- SrCuFeO3 in P4/nmm: ML-r2SCAN+U electron band mass 4.1 m₀
- ZnTeH16C6N10 in P4/mmm: ML-r²SCAN high-frequency dielectric constant ε_∞ 2.74
- Hf (0001) grown on BP (110): ML-r2SCAN+rVV10 (remark: this method failed a lab check) ideal work of separation (W_sep) 3.83 J/m²
- CdBeTe2 in I-42d: ML-HSE06 with spin-orbit coupling where it matters, averaged at 300 K average hole effective mass (HSE06) 0.48 m₀
- P63/mmc NbSe2(0001) on Ibam SiS2(100): ML-r2SCAN+rVV10 (remark: this method failed a lab check) ideal work of separation (W_sep) 0.19 J/m²
- Ge0.28125Si0.71875/Si0.1875Ge0.6875Sn0.125 heterojunction (substrate: Si0.125Ge0.875(001)): ML-HSE06 with spin–orbit coupling (remark: this method failed a lab check) valence band offset of Si0.71875Ge0.28125 with respect to Si0.1875Ge0.6875Sn0.125 -0.54 eV
- In2GeTe in I-42d, neutral In vacancy, In-rich: ML-r²SCAN defect formation enthalpy ΔH_f 2.22 eV
- Li impurity in Cu at T = 500 K: ML-r²SCAN Gibbs free energy of grain boundary segregation -0.25 eV
- Ca7AlPt2 in C2/m: ML-r²SCAN predicted band gap 0.00 eV
- Fd-3m MgRh2O4(100) on Pmc21 ScAlN2(010) [wurtzite (10-10)]: ML-r2SCAN+rVV10 (remark: this method failed a lab check) ideal work of separation (W_sep) 3.45 J/m²
- Zn7Cd4Sb4Te5 in R-3m: ML-DD-RSH-CAM with spin-orbit coupling predicted band gap 0.81 eV
- P6/mmm NdGa2(10-11) on P63/mmc Li3P(0001): ML-r2SCAN+rVV10 with HSE06 band edges (remark: this method failed a lab check; 4f levels left out) Φ_Bn 0.04 eV